# Estimates from a network trained on simulations (not calculations)

When Mo$_{4}$P$_{5}$ in Fmmm is calculated with ML-DFT-r2SCAN, the predicted E$_{g}$ is 0.00 eV. We ran ML-DFT-r2SCAN on Ti$_{15}$Si$_{2}$GePb$_{6}$ in R-3m and found that its predicted E$_{g}$ is 0.00 eV. We ran ML-r²SCAN+U on NaK2CoF6 in P1 and found that its predicted E$_{g}$ is 2.47 eV. We ran ML-r²SCAN+rVV10 on K$_{3}$PdIn$_{3}$O$_{8}$ in R-3m and found that its predicted E$_{g}$ is 2.06 eV. We ran ML-DFT-r2SCAN on Y$_{3}$Au$_{2}$Ni$_{7}$ in R-3m and found that its predicted E$_{g}$ is 0.00 eV. When Sr$_{3}$PtIn$_{5}$ in P-62m is calculated with ML-DFT-r2SCAN, the predicted E$_{g}$ is 0.00 eV. We ran ML-DFT-r2SCAN on K$_{4}$Y$_{4}$Zr$_{3}$TiO$_{16}$ in R-3m and found that its predicted E$_{g}$ is 3.35 eV. We ran ML-DFT-r2SCAN on NaBaLuTeO6 in F-43m and found that its predicted E$_{g}$ is 3.69 eV.